Surrogate-model predictions

{"formula": "zircon-type ZrSiO4", "case": "vanadium diffusing interstitially, q=+1", "xc": "ML-HSE06", "migration barrier [eV]": 0.74}
{"formula": "ZrO2", "sg": "P21/c", "case": "Cr(i)(+6), monoclinic", "xc": "ML-predicted r2SCAN", "diffusion barrier [eV]": 2.09}
{"formula": "WSe2", "sg": "P63/mmc", "case": "interstitial Ni atoms, q = +1, bulk 2H", "xc": "surrogate r2SCAN", "migration barrier [eV]": 0.85}
{"formula": "HfSiO4", "case": "As_O bound to a nearest-neighbour O vacancy, q = +1, zircon-type", "xc": "ML-HSE06", "migration barrier [eV]": 2.89}
{"formula": "θ-Al2O3", "case": "+5 state of Ta atom at an interstitial site", "xc": "ML-predicted HSE06", "kinetic barrier to long-range diffusion [eV]": 2.32}
{"formula": "YF3", "case": "vacancy-mediated S_F (V_F partner) in the -2 charge state, orthorhombic", "xc": "ML-estimated HSE06", "migration enthalpy [eV]": 2.19}
{"formula": "ZnTe", "case": "S_i^+2, zinc-blende", "xc": "estimated r2SCAN", "energy barrier for diffusion (excluding formation) [eV]": 0.76}
{"formula": "ZnSe", "sg": "F-43m", "case": "Ga interstitial [+1], zinc-blende", "xc": "ML-r2SCAN", "rate-limiting migration barrier [eV]": 0.91}
{"formula": "LaAlO3", "sg": "R-3c", "case": "As in interstitial configuration carrying total charge +3, rhombohedral", "xc": "ML-predicted HSE06", "migration barrier [eV]": 1.92}
{"formula": "Si", "sg": "Fd-3m", "case": "N_Si-V_Si pair, q = +2, diamond-cubic", "xc": "ML-estimated r2SCAN", "migration energy [eV]": 2.51}
{"formula": "BAs", "sg": "F-43m", "case": "diffusing Cr interstitials with charge 0, zinc-blende", "xc": "ML-predicted HSE06", "diffusion barrier [eV]": 2.26}
{"formula": "In2O3", "sg": "Ia-3", "case": "Co migration by the interstitial mechanism, bixbyite, charge 0", "xc": "ML-estimated r2SCAN", "energy barrier for diffusion (excluding formation) [eV]": 0.59}
{"formula": "Cu2O", "sg": "Pn-3m", "case": "interstitial tungsten diffusion, cuprite, charge +2", "xc": "ML-predicted HSE06", "rate-limiting migration barrier [eV]": 1.32}
{"formula": "La2O3", "sg": "P-3m1", "case": "C in interstitial configuration carrying total charge 0, hexagonal", "xc": "surrogate r2SCAN", "activation energy for migration [eV]": 1.52}
{"formula": "AlAs", "sg": "F-43m", "case": "As-site O with an adjacent As vacancy with charge +2, zinc-blende", "xc": "estimated HSE06", "migration barrier [eV]": 2.65}
{"formula": "AlN", "sg": "P63mc", "case": "Ti(i) carrying total charge +4, wurtzite", "xc": "surrogate HSE06", "migration barrier [eV]": 2.01}